Compound; Symmetry; Theory; Mean electron effective mass [electron masses]
Ag2CoGaTe4; I-4; ML-r2SCAN+rVV10; 1.14